Calculated results with some random noise added

α-Al2O3, nearest-neighbour pair of Mg on the Al sublattice and C on the O sublattice by approximate HSE06 => +1/0 level below the conduction band minimum 4.81 eV
zinc-blende GaSb in F-43m, complex of the Si_Sb substitutional defect and the Sb monovacancy at nearest-neighbour separation by approximate HSE06 (remark: Si_Sb–v_Sb can rearrange into a lower defect) => depth of the +2/0 level below the CBM 0.9 eV
HfSiO4 in I41/amd, B on Si's site next to Si on Hf's site by approximate HSE06 (remark: the host may rearrange around B_Si–Si_Hf(+2)) => +2/0 thermodynamic level below the CBM 6.57 eV
monoclinic ZrO2, vacancy on the Zr sublattice adjacent to Si occupying one Zr site by approximate HSE06 (remark: the host may rearrange around Si_Zr–v_Zr(0); Si_Zr–v_Zr(-4) may not be converged) => energy of the 0/-4 transition below the conduction band bottom 3.3 eV
bixbyite In2O3, C_O-Si_In pair by approximate HSE06 (remark: the host may rearrange around C_O–Si_In(+7); C_O–Si_In(+7) may not be converged; C_O–Si_In(+5) has rearranged away from the named sites; C_O–Si_In(+5) may not be converged) => charge transition level (+7/+5) below the conduction band minimum 1.91 eV
low quartz (SiO2), C_Si-O_i pair by approximate HSE06 => transition level below conduction band (+1/0) 5.69 eV
wurtzite AlN, Be on Al's site next to a vacancy of N by approximate HSE06 => distance of the 0/-1 level below the conduction band 0.25 eV
2H-MoS2 in P63/mmc, complex of the Re_Mo substitutional defect and the Cl_S substitutional defect at nearest-neighbour separation by approximate HSE06 => E_C − ε(+1/0) 0.84 eV